Ca2GeP2 [#14], (010) slab, from the bulk band edges / ML-HSE06 / ionisation energy: 3.75 eV
SnZnTeO6 [#163], (0001) slab, from the bulk band edges / ML-HSE06 / ionisation energy: 8.98 eV